cubic TiRu(100)/orthorhombic Na3AgO2(110) by ML-r2SCAN+rVV10 with HSE06 band edges (remark: this method failed a lab check) → n-type Schottky barrier 0.3 eV
rutile IrO2(100)/brownmillerite-type Ca2Al2O5(010) by ML-r2SCAN+rVV10 with HSE06 band edges (remark: this method failed a lab check) → n-type Schottky barrier 3.2 eV
β-Mn-type Mo3Al2C(110)/cubic Si(100) by ML-r2SCAN+rVV10 with HSE06 band edges (remark: this method failed a lab check) → n-type Schottky barrier 0.5 eV
cubic Mo3Ga(100)/hexagonal InN(10-10) by ML-r2SCAN+rVV10 with HSE06 band edges (remark: this method failed a lab check) → n-type Schottky barrier -0.8 eV
MAX-phase Zr2InN(0001)/orthorhombic YF3(010) by ML-r2SCAN+rVV10 with HSE06 band edges (remark: this method failed a lab check) → n-type Schottky barrier 3.0 eV
tetragonal W2B(001)/tetragonal CaMoO4(001) by ML-r2SCAN+rVV10 with HSE06 band edges (remark: this method failed a lab check) → n-type Schottky barrier 0.6 eV
cubic Ir(111)/tetragonal CdAs2(100) by ML-r2SCAN+rVV10 with HSE06 band edges (remark: this method failed a lab check) → n-type Schottky barrier 0.0 eV
Im-3m Nb(111) on F-43m CdS(110) by ML-r2SCAN+rVV10 with HSE06 band edges (remark: this method failed a lab check) → n-type Schottky barrier 0.1 eV
P21/m HfTe3(101) on Pnnm RuAs2(101) by ML-r2SCAN+rVV10 with HSE06 band edges (remark: this method failed a lab check) → n-type Schottky barrier 0.5 eV
hexagonal TaSi2(10-10)/cubic SrO(100) by ML-r2SCAN+rVV10 with HSE06 band edges (remark: this method failed a lab check) → n-type Schottky barrier 0.9 eV
A15 Nb3Au(111)/triclinic Fe3Al2Si3(001) by ML-r2SCAN+rVV10 with HSE06 band edges (remark: this method failed a lab check) → n-type Schottky barrier 0.8 eV
TiSi2(001) (Fddd)/tetragonal AlGaAs2(001) [zincblende (100)] by ML-r2SCAN+rVV10 with HSE06 band edges (remark: this method failed a lab check) → n-type Schottky barrier 1.0 eV
hexagonal Tc(0001)/orthorhombic MgB4(001) by ML-r2SCAN+rVV10 with HSE06 band edges (remark: this method failed a lab check) → n-type Schottky barrier 0.9 eV
L10 MnPt(001)/hexagonal BaAgSb(10-10) by ML-r2SCAN+rVV10 with HSE06 band edges (remark: this method failed a lab check) → n-type Schottky barrier 0.6 eV
hexagonal Mo2GaC(0001)/cubic Rb2PtCl6(111) by ML-r2SCAN+rVV10 with HSE06 band edges (remark: this method failed a lab check) → n-type Schottky barrier 0.5 eV
cubic Mo3Ga(110)/tetragonal AgIn5Se8(001) by ML-r2SCAN+rVV10 with HSE06 band edges (remark: this method failed a lab check) → n-type Schottky barrier 0.6 eV